A fitted model's guesses:

ML-hybrid DFT (HSE06) predicts that Mg3ZnGe5O14 (space group P321) has an ε$_∞$ of 3.20. ML-hybrid DFT (HSE06) predicts that Sr5Ca2Tm4O13 (space group P21) (remark: 4f levels left out) has a predicted band-gap energy of 5.26 eV. ML-HSE06 + spin-orbit coupling gives a Ga$_{0.9375}$In$_{0.0625}$N/Ga$_{0.875}$Al$_{0.125}$N heterostructure, coherently strained to (0001)-oriented GaN (remark: this method failed a lab check) a conduction band offset (Al$_{0.125}$Ga$_{0.875}$N relative to In$_{0.0625}$Ga$_{0.9375}$N) of 0.32 eV. ML-DFT (r2SCAN) predicts that monoclinic Tb$_3$Tl$_5$Se$_{12}$ (space group P2$_1$/m, no. 11) has a conduction-band effective mass of 0.31 m0. ML-r²SCAN with HSE06 band edges gives the ScPt–CdZnTe$_2$(001) interface (remark: this method failed a lab check) an n-type barrier height of 0.51 eV. ML-DFT (r2SCAN) predicts that orthorhombic Ra$_4$Ba$_2$Sn$_5$TiO$_{18}$ (space group Amm2, no. 38) has a r2SCAN electronic dielectric constant of 4.49. ML-r²SCAN+rVV10 predicts that the (20-21) surface of Li3Pd3In (space group P63/m) has a surface formation energy of 1.15 J m-2. ML-HSE06 + spin-orbit coupling gives InAs0.5P0.5/Zn0.125Cd0.6875Mg0.1875Se on Cd0.9375Mg0.0625S(110) (remark: this method failed a lab check) a valence band offset (InAs$_{0.5}$P$_{0.5}$ relative to Zn$_{0.125}$Cd$_{0.6875}$Mg$_{0.1875}$Se) of 0.84 eV. ML-hybrid DFT (HSE06) predicts that F on Se's site in AgGaP2Se6 (space group P-31c) (remark: further charges may be stable) has a transition level ε(+/0) measured from the VBM of 0.75 eV. ML-DFT (r2SCAN) gives the (010) surface of Pd4AgHg3 (space group Cmmm) a surface formation energy of 0.90 J m-2. ML-r²SCAN+U gives orthorhombic MnFe$_2$Ge$_3$O$_{10}$ (space group P2$_1$2$_1$2$_1$, no. 19) a conduction-band effective mass of 14.3 m0. ML-r²SCAN with HSE06 band edges predicts that the Zr$_5$Ge$_3$–Si(111) interface, with interfacial Mg (remark: this method failed a lab check) has an n-type barrier height of 0.35 eV. ML-DFT (r2SCAN) gives tetragonal Mn$_2$CuAl(001) (space group P4/mmm, no. 123) a surface formation energy of 1.82 J m-2. ML-r²SCAN with HSE06's shift gives amorphous Te$_{0.37}$Ta$_{0.35}$As$_{0.28}$ (remark: a learned potential made the glass; this method failed a lab check) a predicted Tauc gap of 1.57 eV. ML-r²SCAN+rVV10 with HSE06 band edges gives Ru(0001) on TeO2(101) (paratellurite structure) an n-type barrier height of 1.83 eV. ML-r²SCAN, quasi-harmonic to first order gives La2Y5Zn5InSi5 (space group Cmmm) a direction-averaged linear expansion coefficient α$_L$(300 K) computed with the r2SCAN functional of 12.2 10⁻⁶/K. ML-r²SCAN+rVV10 predicts that Tl(0001) deposited on rhombohedral perovskite-type LaAlO$_3$(10−10) (remark: this method failed a lab check) has an ideal work of separation (W$_{sep}$) of 0.49 J m-2. ML-r²SCAN+U gives monoclinic RbNi$_2$VMoO$_8$ (space group P2$_1$/c, no. 14) a predicted band-gap energy of 3.00 eV. ML-DFT (r2SCAN) predicts that tetragonal La$_2$Cr$_2$Ga$_2$N (space group P4/mmm, no. 123) has a bulk modulus K of 83 GPa. ML-HSE06 + spin-orbit coupling predicts that an In$_{0.625}$Al$_{0.375}$As$_{0.25}$P$_{0.75}$/Al$_{0.625}$Ga$_{0.375}$As$_{0.25}$Sb$_{0.75}$ heterostructure, coherently strained to (001)-oriented InP (remark: this method failed a lab check) has a valence band offset (In$_{0.625}$Al$_{0.375}$As$_{0.25}$P$_{0.75}$ relative to Al$_{0.625}$Ga$_{0.375}$As$_{0.25}$Sb$_{0.75}$) of -0.84 eV. ML-DFT (r2SCAN) predicts that a pair of Na_Hg and Hg_Na antisite defects in orthorhombic NaHg$_5$ (space group Immm, no. 71) (charge: 0) has a formation energy of a pair of neighbouring anti-site defects of 0.13 eV. ML-DFT (r2SCAN) gives monoclinic La$_6$Pt$_2$In (space group C2/m, no. 12) a shear modulus μ of 15.8 GPa. ML-DFT (r2SCAN) gives RbCuFeF6 (space group C2) (remark: without LO-TO splitting) a highest phonon wavenumber at q = 0 (without LO–TO splitting) of 536 cm-1. ML-hybrid DFT (HSE06) predicts that $\mathrm{N_{i}}$ in triclinic Al$_{27}$As$_{26}$N (space group P1, no. 1) (remark: further charges may be stable) has a transition level ε(+/0) measured from the VBM of 0.41 eV. ML-r²SCAN+rVV10 with HSE06 band edges predicts that the BaAg$_5$(10-10) [P6/mmm]/AgCuS(010) [Cmcm] interface (remark: this method failed a lab check) has an n-type barrier height of 0.48 eV. ML-DFT (r2SCAN) predicts that a-SiO$_2$/(Pr,Ta)O$_x$/a-HfO$_2$ (Pr:Ta = 75:25 in the interlayer) (remark: a learned potential made the glass; this method failed a lab check; the HfO2 is largely crystalline) has a gate threshold voltage shift of -0.454 V. ML-r²SCAN+rVV10 predicts that the Zn(10-10)/monolayer GeSe contact has an energy per unit area to separate the interface into unrelaxed slabs of 0.56 J m-2. ML-DFT (r2SCAN) gives Y-doped Cu at 650 K a GB segregation free energy of -1.43 eV. an ML model of a dielectric-dependent hybrid + spin-orbit coupling predicts that a CaSnO$_3$/Y$_{0.5}$La$_{0.5}$LuO$_3$ heterostructure, coherently strained to (001)-oriented Sr$_{0.5}$Ca$_{0.5}$SnO$_3$ (remark: this method failed a lab check) has a valence band offset (CaSnO$_3$ relative to La$_{0.5}$Y$_{0.5}$LuO$_3$) of -1.34 eV. ML-DFT-PBEsol predicts that antiperovskite Co$_3$InN has an electron-phonon resistivity at 300 K of 29.7 μΩ-cm. ML-r²SCAN+U predicts that trigonal RaSrTa$_2$Nb$_2$O$_{12}$ (space group P-3, no. 147) has an ε$_∞$ of 3.80. ML-HSE06 on a learned potential's paths predicts that vacancy-mediated molybdenum self-diffusion in triclinic Na$_4$MoSe$_5$ (space group P-1, no. 2) (ion charge: 2, path: the easiest) has a migration barrier of 1.18 eV.